Within ML-r2SCAN+rVV10, Cs2(SeH)I [P21/m] is found to have a bulk modulus of 11.5 GPa.
Within ML-r2SCAN+rVV10, monoclinic Mg2K3SbO6 [C2/m, monoclinic] is found to have a bulk modulus of 103 GPa.
tetragonal InNaRb2Br6 [I4/m, tetragonal] was studied in ML-r2SCAN+rVV10, where its bulk modulus equals 20.8 GPa.
monoclinic Bi2LaRb3Te6 [C2/m, monoclinic] was studied in ML-r2SCAN+rVV10, where its bulk modulus equals 28.6 GPa.
Within ML-r2SCAN+rVV10, monoclinic Cu2YSb2O4S2 [Cm, monoclinic] is found to have a bulk modulus of 70 GPa.
Within ML-r2SCAN, rhombohedral In2Np2Te [R-3m, rhombohedral] is found to have a bulk modulus of 52 GPa.
Within ML-r2SCAN+rVV10, monoclinic TiZrTe4 [C2/m, monoclinic] is found to have a bulk modulus of 28.8 GPa.
triclinic ZnSn4Sb5 [P-1, triclinic] was studied in ML-r2SCAN, where its bulk modulus equals 43.7 GPa.
rhombohedral AlZr30Ge18Si5 [R-3m, rhombohedral] was studied in ML-r2SCAN, where its bulk modulus equals 131 GPa.
Within ML-r2SCAN, triclinic CrSn15W8N32 [P1, triclinic] is found to have a bulk modulus of 99 GPa.
orthorhombic SbP5O14 [Pnma, orthorhombic] was studied in ML-r2SCAN+rVV10, where its bulk modulus equals 37.9 GPa.
Within ML-r2SCAN, tetragonal Sr2As [I4/mmm, tetragonal] is found to have a bulk modulus of 34.2 GPa.
orthorhombic Ag3Mn [Cmmm, orthorhombic] was studied in ML-r2SCAN, where its bulk modulus equals 100 GPa.
Within ML-r2SCAN, orthorhombic Sn4Ni9Ge5B6 [Pnma, orthorhombic] is found to have a bulk modulus of 143 GPa.
Within ML-r2SCAN+rVV10, tetragonal Ba5OSe4 [I4, tetragonal] is found to have a bulk modulus of 40.4 GPa.
orthorhombic Zr2CaSrO6 [Pmc2_1, orthorhombic] was studied in ML-r2SCAN, where its bulk modulus equals 158 GPa.